Learned estimates of DFT results for real and hypothetical materials.

[ML-r2SCAN] AlGeF7 in P21/c: single-crystal elastic constant C11 = 121 GPa
[ML-r2SCAN] GdV in C2/m: single-crystal elastic constant C11 = 84 GPa
[ML-r2SCAN] Pb3Ho2Sn3O12 in Pmc21: single-crystal elastic constant C11 = 240 GPa
[ML-r2SCAN+U] V2O2(AsO4) in P212121: single-crystal elastic constant C11 = 224 GPa